According to ML-HSE06 + SOC, the In₀.₀₆₂₅Ga₀.₉₃₇₅As₀.₈₁₂₅P₀.₁₈₇₅/AlAsSb (Sb fraction 0.25) heterojunction on GaAs(001) (remark: this method failed a lab check) has a valence band offset of In₀.₀₆₂₅Ga₀.₉₃₇₅As₀.₈₁₂₅P₀.₁₈₇₅ with respect to AlAs₀.₇₅Sb₀.₂₅ of 0.01 eV.
At the ML-HSE06 + SOC level, the SiGe (Ge fraction 0.125)/InAlAs (In fraction 0.75) heterojunction on InP₀.₉₃₇₅Sb₀.₀₆₂₅(110) (remark: this method failed a lab check) shows a valence band offset of Si₀.₈₇₅Ge₀.₁₂₅ with respect to In₀.₇₅Al₀.₂₅As of 0.22 eV.